These calculated values have been blurred a little, so none is exact

approximate DFT-HSE06 run on aluminum nitride, vacancy–H complex (Vac_Al–H_i) finished: (0/-) defect level above the top of the valence band = 1.72 eV
approximate DFT-HSE06 run on 4H-SiC (P63mc), Al on Si's site next to Be on Si's site (remark: Al_Si–Be_Si(+1) may not be converged; at or just beyond a band edge in HSE06) finished: (+/0) defect level above the top of the valence band = -0.24 eV
approximate DFT-HSE06 run on anatase titanium dioxide, N–Y complex (NO–YTi) (remark: N_O–Y_Ti(+4) has rearranged away from the named sites; N_O–Y_Ti(+4) may not be converged; the host may rearrange around N_O–Y_Ti(+4)) finished: (4+/+) defect level above the top of the valence band = 2.13 eV
approximate DFT-HSE06 run on hexagonal lanthana (P-3m1), Si–H complex (Si_La–H_i) finished: (0/2-) defect level above the top of the valence band = 4.47 eV
approximate DFT-HSE06 run on aluminum arsenide, Be–vacancy complex (BeAl–VAs) finished: (0/-) defect level above the top of the valence band = 1.61 eV
approximate DFT-HSE06 run on monoclinic hafnia (P21/c), Lu–S complex (LuHf–SO) (remark: a level of Lu_Hf–S_O may be missing) finished: (3+/+) defect level above the top of the valence band = 1.97 eV
approximate DFT-HSE06 run on hexagonal boron nitride, Al–N complex (AlB–NB) finished: (+/0) defect level above the top of the valence band = 2.55 eV
approximate DFT-HSE06 run on MgO (Fm-3m), Li on Mg's site next to a vacancy of Mg finished: (0/-) defect level above the top of the valence band = 1.37 eV
approximate DFT-HSE06 run on wurtzite GaN (P63mc), Ca on Ga's site next to F on N's site finished: (+/-) defect level above the top of the valence band = 3.12 eV
approximate DFT-HSE06 run on cubic yttria, Ge–vacancy complex (GeY–VO) finished: (-/2-) defect level above the top of the valence band = 4.52 eV
approximate DFT-HSE06 run on beta-silicon nitride, B–O complex (B_Si–O_i) (remark: B_Si–O_i(+1) can rearrange into a lower defect; B_Si–O_i(0) can rearrange into a lower defect; B_Si–O_i can rearrange into a lower defect) finished: (+/0) defect level above the top of the valence band = 0.52 eV
approximate DFT-HSE06 run on monoclinic zirconium dioxide, Cl–Nb complex (ClO–NbZr) finished: (+/0) defect level above the top of the valence band = 4.06 eV